Estimated by a model fitted to DFT

formula  space group  case  method  result
monoclinic HfO2  -  Na–Zr defect pair (Na_Hf–Zr_Hf)  ML-HSE  binding energy (positive if they attract) (Na_Hf(0) + Zr_Hf(0) → Na_Hf–Zr_Hf(0)) 0 eV
2H-MoS2  P63/mmc  Ga–Ta defect pair (Ga_Mo–Ta_Mo)  estimated HSE  binding energy (positive if they attract) (between neutral defects) 0.21 eV
cubic ZnS  -  Fe–Ge defect pair (Fe_Zn–Ge_Zn)  ML-HSE  binding energy (positive if they attract) (Fe_Zn(0) + Ge_Zn(+2) → Fe_Zn–Ge_Zn(+2)) 0.19 eV
zincite (ZnO)  -  Nb–Te defect pair (Nb_Zn–Te_O)  surrogate HSE  binding energy (positive if they attract) (Nb_Zn(+1) + Te_O(0) → Nb_Zn–Te_O(+1)) 0.27 eV
monoclinic ZrO2  P21/c  Ga on Zr's site next to Zn on Zr's site  estimated HSE  binding energy (positive if they attract) (Ga_Zr(-1) + Zn_Zr(0) → Ga_Zr–Zn_Zr(-1)) 0.94 eV
h-BN  P63/mmc  As on N's site next to Hf on B's site  surrogate HSE  binding energy (positive if they attract) (between neutral defects) 1.13 eV
quartz (SiO2)  P3221  complex formed by an Al atom occupying a Si lattice site and the vanadium interstitial  surrogate HSE  binding energy (positive if they attract) (Al_Si(0) + vanadium_i(+2) → Al_Si–vanadium_i(+2)) 1.46 eV
3C-SiC  F-43m  Ge–vacancy defect pair (Ge_C–v_Si)  surrogate HSE  binding energy (positive if they attract) (Fermi level at the valence band's top) 3.17 eV
alpha-Al2O3  R-3c  C on O's site next to Ta on Al's site  surrogate HSE  binding energy (positive if they attract) (between neutral defects) 5.22 eV
tetragonal SrTiO3  I4/mcm  Be on Sr's site next to Li on Ti's site  estimated HSE  binding energy (positive if they attract) (between neutral defects) 0.73 eV
wurtzite GaN  -  Cl–Cu defect pair (Cl_i–Cu_i)  estimated HSE  binding energy (positive if they attract) (Fermi level at the valence band's top) -0.59 eV
beta-Si3N4  -  Zr–Fe defect pair (Zr_Si–Fe_i)  ML-HSE  binding energy (positive if they attract) (Zr_Si(0) + Fe_i(+2) → Zr_Si–Fe_i(+2)) 0.51 eV
rutile SnO2  -  La–Ta defect pair (La_Sn–Ta_Sn)  ML-HSE  binding energy (positive if they attract) (La_Sn(0) + Ta_Sn(+1) → La_Sn–Ta_Sn(+1)) 0.46 eV
rock-salt MgO  -  Mn–Ni defect pair (Mn_i–Ni_i)  ML-HSE  binding energy (positive if they attract) (Mn_i(-1) + Ni_i(0) → Mn_i–Ni_i(-1)) 0.66 eV
cubic Sc2O3  Ia-3  Nb–Mn defect pair (Nb_Sc–Mn_i)  ML-HSE  binding energy (positive if they attract) (Nb_Sc(0) + Mn_i(0) → Nb_Sc–Mn_i(0)) 0.74 eV
InGaZnO4  P2/m  Mg–Na defect pair (Mg_Ga–Na_i), long-range-ordered alloy  ML-HSE  binding energy (positive if they attract) (Mg_Ga(0) + Na_i(+1) → Mg_Ga–Na_i(+1)) 0.14 eV
wurtzite AlN  P63mc  complex formed by a Si atom occupying an Al lattice site and the vanadium interstitial  surrogate HSE  binding energy (positive if they attract) (Si_Al(-1) + vanadium_i(-1) → Si_Al–vanadium_i(-2)) 1.63 eV
CuAu-I ordered InGaAs2  -  As–Y defect pair (As_Ga–Y_In), long-range-ordered alloy  ML-HSE  binding energy (positive if they attract) (As_Ga(0) + Y_In(0) → As_Ga–Y_In(0)) 0.13 eV
cubic Y2O3  Ia-3  C on O's site next to interstitial K  ML-predicted HSE  binding energy (positive if they attract) (between neutral defects) 2.89 eV
A-La2O3  -  B–Lu defect pair (B_La–Lu_La)  ML-estimated HSE  binding energy (positive if they attract) (B_La(-3) + Lu_La(0) → B_La–Lu_La(-3)) 0.17 eV
zinc-blende InP  -  As–La defect pair (As_In–La_In)  ML-predicted HSE  binding energy (positive if they attract) (Fermi level at the valence band's top) 0.22 eV
rutile TiO2  -  Al–Cr defect pair (Al_Ti–Cr_i)  ML-predicted HSE  binding energy (positive if they attract) (Al_Ti(-1) + Cr_i(+1) → Al_Ti–Cr_i(0)) 0.33 eV
Si-I  -  Ge–Pd defect pair (Ge_Si–Pd_Si)  ML-predicted HSE  binding energy (positive if they attract) (Ge_Si(0) + Pd_Si(+2) → Ge_Si–Pd_Si(+2)) 0.04 eV
bixbyite In2O3  -  I–Ni defect pair (I_O–Ni_i)  ML-estimated HSE  binding energy (positive if they attract) (Fermi level at the conduction band's bottom) 0.22 eV